Cs<sub>5</sub>Rb<sub>3</sub>Mo<sub>4</sub>O<sub>16</sub> [P1, #1], interstitial Rb, in the growth limit that most favours this defect by ML-r2SCAN with HSE06 band edges (remark: further charges may be stable) -> ΔH<sub>f</sub> (E<sub>F</sub> = E<sub>VBM</sub> + E<sub>g</sub>/2) -0.34 eV
Cu<sub>2</sub>CdGeTe<sub>3</sub>Se [Cm, #8], Pd at an interstitial site by an ML model of the study of a defect (r2SCAN+rVV10, against HSE06's band edges) (remark: further charges may be stable) -> defect formation energy (DFE) with E<sub>F</sub> at the center of the band gap, under defect-favoring growth conditions 1.45 eV
Cu<sub>2</sub>CdSiSeS<sub>3</sub> [Cm, #8], Ba-for-Cd substitution, in the growth limit that most favours this defect by ML-r2SCAN with HSE06 band edges (remark: further charges may be stable) -> ΔH<sub>f</sub> (E<sub>F</sub> = E<sub>VBM</sub> + E<sub>g</sub>/2) 1.48 eV
IrP<sub>3</sub> [Im-3, #204], Sb-for-P substitution, in the growth limit that most favours this defect by ML-r2SCAN with HSE06 band edges (remark: further charges may be stable) -> ΔH<sub>f</sub> (E<sub>F</sub> = E<sub>VBM</sub> + E<sub>g</sub>/2) 0.60 eV
AgMg<sub>2</sub>InSe<sub>4</sub> [Cm, #8], As-for-Se substitution, in the growth limit that most favours this defect by ML-r2SCAN+rVV10 with HSE06 band edges (remark: further charges may be stable) -> ΔH<sub>f</sub> (E<sub>F</sub> = E<sub>VBM</sub> + E<sub>g</sub>/2) 1.29 eV
CuMg2GaSe4 [I-42m], Zn on Cu's site, in the growth that favours it most by ML-r2SCAN with HSE06 band edges (remark: further charges may be stable) -> ΔH<sub>f</sub> (E<sub>F</sub> = E<sub>VBM</sub> + E<sub>g</sub>/2) 0.14 eV
Ga<sub>2</sub>Te<sub>5</sub> [I4/m, #87], I-for-Te substitution, in the growth limit that most favours this defect by ML-r2SCAN+rVV10 with HSE06 band edges (remark: further charges may be stable) -> ΔH<sub>f</sub> (E<sub>F</sub> = E<sub>VBM</sub> + E<sub>g</sub>/2) 1.20 eV
LaVO4 [I41/amd], Zr on La's site, in the growth that favours it most by ML-r2SCAN with HSE06 band edges (remark: further charges may be stable) -> ΔH<sub>f</sub> (E<sub>F</sub> = E<sub>VBM</sub> + E<sub>g</sub>/2) -0.09 eV
Cu<sub>2</sub>InGaO<sub>4</sub> [P-3m1, #164], Mg-for-Cu substitution, in the growth limit that most favours this defect by ML-r2SCAN with HSE06 band edges (remark: further charges may be stable) -> ΔH<sub>f</sub> (E<sub>F</sub> = E<sub>VBM</sub> + E<sub>g</sub>/2) 2.17 eV
terbium orthotantalate [No. 15], Zr-on-Tb substitution (Zr_Tb), in the growth that favours it most by ML-r2SCAN with HSE06 band edges (remark: further charges may be stable) -> ΔH<sub>f</sub> (E<sub>F</sub> = E<sub>VBM</sub> + E<sub>g</sub>/2) -1.05 eV
InAlSb<sub>2</sub> [P-4m2, #115], N-for-Sb substitution, in the growth limit that most favours this defect by ML-r2SCAN+rVV10 with HSE06 band edges (remark: further charges may be stable) -> ΔH<sub>f</sub> (E<sub>F</sub> = E<sub>VBM</sub> + E<sub>g</sub>/2) 3.09 eV
MgCdSe<sub>2</sub> [P-4m2, #115], F-for-Se substitution by an ML model of the study of a defect (r2SCAN+rVV10, against HSE06's band edges) (remark: further charges may be stable) -> defect formation energy (DFE) with E<sub>F</sub> at the center of the band gap, under defect-favoring growth conditions 1.23 eV
SnS<sub>2</sub> [P-3m1, #164], N-for-S substitution, in the growth limit that most favours this defect by ML-r2SCAN+rVV10 with HSE06 band edges (remark: further charges may be stable) -> ΔH<sub>f</sub> (E<sub>F</sub> = E<sub>VBM</sub> + E<sub>g</sub>/2) 3.19 eV
KInBr3 [P-3], Zn on Br's site, in the growth that favours it most by ML-r2SCAN+rVV10 with HSE06 band edges (remark: further charges may be stable) -> ΔH<sub>f</sub> (E<sub>F</sub> = E<sub>VBM</sub> + E<sub>g</sub>/2) 1.41 eV
BeIn<sub>4</sub>Se<sub>7</sub> [Pm, #6], missing Se atom, in the growth limit that most favours this defect by ML-r2SCAN+rVV10 with HSE06 band edges (remark: further charges may be stable) -> ΔH<sub>f</sub> (E<sub>F</sub> = E<sub>VBM</sub> + E<sub>g</sub>/2) 0.76 eV
Mg2Al2Se5 [P-3m1], interstitial H, in the growth that favours it most by ML-r2SCAN+rVV10 with HSE06 band edges (remark: further charges may be stable) -> ΔH<sub>f</sub> (E<sub>F</sub> = E<sub>VBM</sub> + E<sub>g</sub>/2) 1.30 eV
AgTaS<sub>3</sub> [Pnma, #62], H at an interstitial site by an ML model of the study of a defect (r2SCAN, against HSE06's band edges) (remark: further charges may be stable) -> defect formation energy (DFE) with E<sub>F</sub> at the center of the band gap, under defect-favoring growth conditions 0.66 eV
CuScO<sub>2</sub> [P6<sub>3</sub>/mmc, #194], Hf-for-Sc substitution, in the growth limit that most favours this defect by ML-r2SCAN with HSE06 band edges (remark: further charges may be stable) -> ΔH<sub>f</sub> (E<sub>F</sub> = E<sub>VBM</sub> + E<sub>g</sub>/2) 1.40 eV
MgZn<sub>3</sub>S<sub>4</sub> [P-43m, #215], Li-for-Zn substitution, in the growth limit that most favours this defect by ML-r2SCAN+rVV10 with HSE06 band edges (remark: further charges may be stable) -> ΔH<sub>f</sub> (E<sub>F</sub> = E<sub>VBM</sub> + E<sub>g</sub>/2) -0.02 eV
ZnSnO3 [R3c], Al on Zn's site, in the growth that favours it most by ML-r2SCAN with HSE06 band edges (remark: further charges may be stable) -> ΔH<sub>f</sub> (E<sub>F</sub> = E<sub>VBM</sub> + E<sub>g</sub>/2) -1.12 eV
CdAlSbS [R3m, #160], interstitial S by an ML model of the study of a defect (r2SCAN+rVV10, against HSE06's band edges) (remark: further charges may be stable) -> defect formation energy (DFE) with E<sub>F</sub> at the center of the band gap, under defect-favoring growth conditions 2.33 eV
BaMg2P2 [P-3m1], Cr on Mg's site, in the growth that favours it most by ML-r2SCAN+rVV10 with HSE06 band edges (remark: further charges may be stable) -> ΔH<sub>f</sub> (E<sub>F</sub> = E<sub>VBM</sub> + E<sub>g</sub>/2) 0.87 eV
Cd2ZnSe3 [Cmc21], interstitial Zn, in the growth that favours it most by ML-r2SCAN with HSE06 band edges (remark: further charges may be stable) -> ΔH<sub>f</sub> (E<sub>F</sub> = E<sub>VBM</sub> + E<sub>g</sub>/2) 0.95 eV
InAl<sub>3</sub>N<sub>4</sub> [Cm, #8], C-for-N substitution by an ML model of the study of a defect (r2SCAN, against HSE06's band edges) (remark: further charges may be stable) -> defect formation energy (DFE) with E<sub>F</sub> at the center of the band gap, under defect-favoring growth conditions 3.61 eV
TaON [C2/m], interstitial H by an ML model of the study of a defect (r2SCAN, against HSE06's band edges) (remark: further charges may be stable) -> defect formation energy (DFE) with E<sub>F</sub> at the center of the band gap, under defect-favoring growth conditions 0.11 eV
ScAl<sub>7</sub>N<sub>8</sub> [Cm, #8], Ta-for-N substitution, in the growth limit that most favours this defect by ML-r2SCAN with HSE06 band edges (remark: further charges may be stable) -> ΔH<sub>f</sub> (E<sub>F</sub> = E<sub>VBM</sub> + E<sub>g</sub>/2) 5.12 eV
NaNd<sub>5</sub>Se<sub>8</sub> [I-4, #82], As-for-Se substitution by an ML model of the study of a defect (r2SCAN+rVV10, against HSE06's band edges) (remark: further charges may be stable) -> defect formation energy (DFE) with E<sub>F</sub> at the center of the band gap, under defect-favoring growth conditions 0.89 eV
LiSm2YTe5 [C2/c], interstitial Mg by an ML model of the study of a defect (r2SCAN, against HSE06's band edges) (remark: further charges may be stable) -> defect formation energy (DFE) with E<sub>F</sub> at the center of the band gap, under defect-favoring growth conditions -0.27 eV
Al<sub>6</sub>C<sub>3</sub>N<sub>2</sub> [R-3m, #166], P-for-C substitution, in the growth limit that most favours this defect by ML-r2SCAN with HSE06 band edges (remark: further charges may be stable) -> ΔH<sub>f</sub> (E<sub>F</sub> = E<sub>VBM</sub> + E<sub>g</sub>/2) 1.26 eV
W3Se5S5 [P1], P on S's site, in the growth that favours it most by ML-r2SCAN+rVV10 with HSE06 band edges (remark: further charges may be stable) -> ΔH<sub>f</sub> (E<sub>F</sub> = E<sub>VBM</sub> + E<sub>g</sub>/2) 1.11 eV
BaS [Fm-3m, #225], H at an interstitial site by an ML model of the study of a defect (r2SCAN+rVV10, against HSE06's band edges) (remark: further charges may be stable) -> defect formation energy (DFE) with E<sub>F</sub> at the center of the band gap, under defect-favoring growth conditions 1.32 eV
Hf<sub>2</sub>(GeN<sub>2</sub>)N<sub>2</sub> [P-3m1, #164], B-for-N substitution by an ML model of the study of a defect (r2SCAN, against HSE06's band edges) (remark: further charges may be stable) -> defect formation energy (DFE) with E<sub>F</sub> at the center of the band gap, under defect-favoring growth conditions 4.89 eV